# Output of a DFT surrogate for possibly hypothetical materials

We ran ML-r2SCAN on Co$_{12}$Nb$_2$TaSc$_6$Lu$_3$ (I4/mmm, tetragonal) and found that its elastic shear modulus is 74 GPa.